Approximate values from a learned model for known or invented materials (not first-principles results).

At the ML-r2SCAN level, CaIrZnIn in Cmc21 shows a Drude plasma energy ħΩ_p of 4.28 eV.
According to an ML model of the study of adsorption in HSE06+D4 (starting from r2SCAN's structures), Pr₂P₃(010) surface in Cmce, no. 64 has an energy of adsorption of CO from the D4-corrected HSE06 hybrid functional of -0.81 eV.
According to ML-r2SCAN, the (20-1) surface of Mg6ZnNiO16 in C2/m has a surface energy of 0.78 J m⁻².
At the ML-r2SCAN+rVV10 level, Nb₃AtBr₇ in P3m1, no. 156 shows a formation energy of -1.01 eV/atom.